compound & functional & remark & hole barrier from the first layer into the second [eV] \\
\hline
In$_{0.1875}$Al$_{0.25}$Ga$_{0.5625}$As–Al$_{0.1875}$Ga$_{0.8125}$As$_{0.875}$P$_{0.125}$ heterointerface, coherently strained to (001)-oriented AlP & ML-HSE06 + SOC & this method failed a lab check & 0.13 \\
GaAs0.875Sb0.125/GaAs0.5625P0.4375 on GaAs(110) & ML-HSE06 + SOC & this method failed a lab check & 0.37 \\
Ga$_{0.25}$Al$_{0.75}$Sb–In$_{0.0625}$Al$_{0.3125}$Ga$_{0.625}$Sb heterointerface, coherently strained to (110)-oriented InAs & ML-HSE06 + SOC & this method failed a lab check & -0.22 \\
Ga$_{0.875}$In$_{0.125}$As–Al$_{0.875}$In$_{0.125}$As heterointerface, coherently strained to (001)-oriented InP & ML-HSE06 + SOC & this method failed a lab check & 0.49 \\
In$_{0.8125}$Ga$_{0.1875}$As$_{0.5625}$P$_{0.4375}$–Al$_{0.625}$In$_{0.375}$P heterointerface, coherently strained to (110)-oriented GaAs & ML-HSE06 + SOC & this method failed a lab check & 0.87 \\
Ga$_{0.25}$In$_{0.75}$As–Al$_{0.25}$Ga$_{0.75}$As$_{0.875}$Sb$_{0.125}$ heterointerface, coherently strained to (001)-oriented In$_{0.9375}$Al$_{0.0625}$As & ML-HSE06 + SOC & this method failed a lab check & -0.21 \\
Si0.21875Ge0.6875Sn0.09375/Al0.375Ga0.625P on Si0.25Ge0.75(110) & ML-HSE06 + SOC & this method failed a lab check & 1.25 \\
AlSb/Al0.75Ga0.25Sb on InP(001) & ML-HSE06 + SOC & this method failed a lab check & -0.12 \\
Ga$_{0.4375}$In$_{0.5625}$As–ZnSe$_{0.75}$S$_{0.25}$ heterointerface, coherently strained to (110)-oriented InP & ML-HSE06 + SOC & this method failed a lab check & 0.85 \\
InP$_{0.5625}$As$_{0.4375}$–In$_{0.75}$Al$_{0.25}$As$_{0.5}$P$_{0.5}$ heterointerface, coherently strained to (001)-oriented InP & ML-HSE06 + SOC & this method failed a lab check & 0.16 \\
GaSb/InSb on In0.625Al0.375Sb(001) & ML-HSE06 + SOC & this method failed a lab check & 0.08 \\
Cd$_{0.8125}$Mg$_{0.1875}$S$_{0.9375}$Te$_{0.0625}$–GaP$_{0.4375}$As$_{0.5625}$ heterointerface, coherently strained to (001)-oriented In$_{0.1875}$Ga$_{0.8125}$As & ML-HSE06 + SOC & this method failed a lab check & -1.11 \\